A fitted model's guesses for possibly hypothetical materials (not calculations):

At the ML-r2SCAN with HSE06's shift level, non-crystalline Nb₀.₄₁Si₀.₃₁Hf₀.₂₈O₂.₂₁ (remark: a learned potential made the glass; this method failed a lab check) shows an estimated Tauc optical gap of 4.48 eV. According to ML-r2SCAN with HSE06's shift, non-crystalline silicon lanthanum oxynitride (La/(Si+La) = 0.25, N/(N+O) = 0.06) (remark: a learned potential made the glass; this method failed a lab check) has an estimated Tauc optical gap of 5.98 eV. At the ML-r2SCAN with HSE06's shift level, non-crystalline silicon calcium lanthanum aluminum oxynitride (Ca/(Si+Ca+La+Al) = 0.23, La/(Si+Ca+La+Al) = 0.2, Al/(Si+Ca+La+Al) = 0.07, N/(N+O) = 0.2) (remark: a learned potential made the glass; this method failed a lab check) shows an estimated Tauc optical gap of 5.00 eV. According to ML-r2SCAN with HSE06's shift, non-crystalline Zr₀.₅₃Nb₀.₂₉Ti₀.₁₈O₂.₁₅ (remark: a learned potential made the glass; this method failed a lab check) has an estimated Tauc optical gap of 4.28 eV. At the ML-r2SCAN with HSE06's shift level, amorphous Ta66Fe24Bi10 oxide (remark: a learned potential made the glass; this method failed a lab check) shows an estimated Tauc optical gap of 4.33 eV. According to ML-r2SCAN with HSE06's shift, non-crystalline Ge₀.₅₇Se₀.₂₃P₀.₂ (remark: a learned potential made the glass; this method failed a lab check) has an estimated Tauc optical gap of 0.49 eV. At the ML-r2SCAN with HSE06's shift level, amorphous Si74Mg15Co11 oxynitride with 58% N (remark: a learned potential made the glass; this method failed a lab check) shows an estimated Tauc optical gap of 4.05 eV. At the ML-r2SCAN with HSE06's shift level, non-crystalline Si₀.₈₂Sn₀.₁₈Ox (remark: a learned potential made the glass; this method failed a lab check) shows an estimated Tauc optical gap of 4.85 eV. At the ML-r2SCAN with HSE06's shift level, non-crystalline hafnium lanthanum oxynitride (La/(Hf+La) = 0.05, N/(N+O) = 0.5) (remark: a learned potential made the glass; this method failed a lab check) shows an estimated Tauc optical gap of 3.21 eV. At the ML-r2SCAN with HSE06's shift level, a-Nb₀.₈₉Sb₀.₁₁ (remark: a learned potential made the glass; this method failed a lab check) shows an estimated Tauc optical gap of 2.74 eV. At the ML-r2SCAN with HSE06's shift level, non-crystalline Sc₀.₄₇Ge₀.₃₆As₀.₁₇ (remark: a learned potential made the glass; this method failed a lab check) shows an estimated Tauc optical gap of 2.14 eV. According to ML-r2SCAN with HSE06's shift, amorphous Zr69Mo20Lu11 oxide (remark: a learned potential made the glass; this method failed a lab check) has an estimated Tauc optical gap of 4.03 eV. At the ML-r2SCAN with HSE06's shift level, amorphous Se14Ge8Te78 (remark: a learned potential made the glass; this method failed a lab check) shows an estimated Tauc optical gap of 0.61 eV. At the ML-r2SCAN with HSE06's shift level, non-crystalline Si₀.₅₂Ta₀.₂₉Nb₀.₁₉O₂.₂₄ (remark: a learned potential made the glass; this method failed a lab check) shows an estimated Tauc optical gap of 4.72 eV. At the ML-r2SCAN with HSE06's shift level, amorphous Cr58Zr24Ca18 oxynitride with 55% N (remark: a learned potential made the glass; this method failed a lab check) shows an estimated Tauc optical gap of 2.93 eV. At the ML-r2SCAN with HSE06's shift level, non-crystalline As₀.₄₆Se₀.₃₁Sr₀.₁₇Te₀.₀₆ (remark: a learned potential made the glass; this method failed a lab check) shows an estimated Tauc optical gap of 1.39 eV.